Predictions of a model fitted to DFT for possibly hypothetical materials

We ran ML-r²SCAN+rVV10 on amorphous SnSiZnOx (Sn:Si:Zn = 69:23:8) (remark: a learned potential made the glass) and found that its tensile modulus is 104 GPa.

When amorphous Bi–Si–Te (13 at.% Bi, 10 at.% Si and 77 at.% Te) is calculated with ML-r²SCAN+rVV10 (remark: a learned potential made the glass), the tensile modulus is 19.0 GPa.

When amorphous Ge–As–P (11 at.% Ge, 22 at.% As and 67 at.% P) is calculated with ML-r²SCAN+rVV10 (remark: a learned potential made the glass), the tensile modulus is 34.3 GPa.

When amorphous TaZrTiOx (Ta:Zr:Ti = 47:44:9) is calculated with ML-r²SCAN+rVV10 (remark: a learned potential made the glass), the tensile modulus is 112 GPa.